Within ML-r2SCAN, monoclinic AlTe2PdPt2 in C2/m is found to have an absorption of a small sphere in water (400 to 700 nm) of 18.9 μm²/μm³. Within ML-r2SCAN+rVV10, orthorhombic Ag2CdGeTe2Se2 in Fmm2 is found to have an absorption of a small sphere in water (400 to 700 nm) of 7.59 μm²/μm³. Within ML-r2SCAN, cubic MgMnZn4 in F-43m is found to have an absorption of a small sphere in water (400 to 700 nm) of 10.5 μm²/μm³. Within ML-r2SCAN, monoclinic Y3Pd4Si2 in C2/m is found to have an absorption of a small sphere in water (400 to 700 nm) of 26.5 μm²/μm³. tetragonal CaTi2Ni2 in I4/mmm was studied in ML-r2SCAN, where its absorption of a small sphere in water (400 to 700 nm) equals 15.8 μm²/μm³. Within ML-r2SCAN, LaAuRh3 in P21/m is found to have an absorption of a small sphere in water (400 to 700 nm) of 14.2 μm²/μm³. Within ML-r2SCAN, cubic Hf14Ti3Zn9MoPd in Pm-3 is found to have an absorption of a small sphere in water (400 to 700 nm) of 14.3 μm²/μm³. rhombohedral Y5Bi3Te4S6 in R-3m was studied in ML-r2SCAN, where its absorption of a small sphere in water (400 to 700 nm) equals 8.26 μm²/μm³. hexagonal ZrSc6Zn6Pb3 in P-6m2 was studied in ML-r2SCAN, where its absorption of a small sphere in water (400 to 700 nm) equals 15.1 μm²/μm³. tetragonal TiV4Zn2Sb in P4/mmm was studied in ML-r2SCAN, where its absorption of a small sphere in water (400 to 700 nm) equals 11.1 μm²/μm³. Within ML-r2SCAN, orthorhombic HfOsGe2 in Pmn21 is found to have an absorption of a small sphere in water (400 to 700 nm) of 10.7 μm²/μm³. tetragonal Ca5Pt2Ge in I4/mcm was studied in ML-r2SCAN, where its absorption of a small sphere in water (400 to 700 nm) equals 24.2 μm²/μm³. Within ML-r2SCAN, orthorhombic CaIrIn2 in Pnma is found to have an absorption of a small sphere in water (400 to 700 nm) of 15.0 μm²/μm³. Within ML-r2SCAN, tetragonal Ta6Mo in I4/mmm is found to have an absorption of a small sphere in water (400 to 700 nm) of 15.0 μm²/μm³. Within ML-r2SCAN, tetragonal Ba2Ag4ZnIn3 in P-4m2 is found to have an absorption of a small sphere in water (400 to 700 nm) of 29.7 μm²/μm³. tetragonal Sn3Ag7In2 in I4/mmm was studied in ML-r2SCAN, where its absorption of a small sphere in water (400 to 700 nm) equals 12.0 μm²/μm³. Within ML-r2SCAN, cubic Mo2Ru6Si in Fm-3m is found to have an absorption of a small sphere in water (400 to 700 nm) of 6.38 μm²/μm³. AsTaAlSn2 in I-4m2 was studied in ML-r2SCAN, where its absorption of a small sphere in water (400 to 700 nm) equals 9.8 μm²/μm³. hexagonal NiNd3Pt2 in P63/mmc was studied in ML-r2SCAN, where its absorption of a small sphere in water (400 to 700 nm) equals 18.2 μm²/μm³. cubic La2MnGa6 in Fm-3m was studied in ML-r2SCAN, where its absorption of a small sphere in water (400 to 700 nm) equals 12.4 μm²/μm³. Within ML-r2SCAN, orthorhombic Y2Rh5B4 in Fmmm is found to have an absorption of a small sphere in water (400 to 700 nm) of 16.8 μm²/μm³. tetragonal Hf2Zr6Mn7Zn5Au4 in P4/nmm was studied in ML-r2SCAN, where its absorption of a small sphere in water (400 to 700 nm) equals 15.4 μm²/μm³. Y4Zn2In5 in P2/m was studied in ML-r2SCAN, where its absorption of a small sphere in water (400 to 700 nm) equals 16.2 μm²/μm³. Within ML-r2SCAN, monoclinic La2AgC2 in C2/c is found to have an absorption of a small sphere in water (400 to 700 nm) of 27.6 μm²/μm³.